Machine-learning estimates, not calculations

Compound; Functional; Work of interfacial separation [J m⁻²]
Pnma LaGaO3(110) on R-3m Sr3P2O8(0001); surrogate r2SCAN+rVV10; 1.28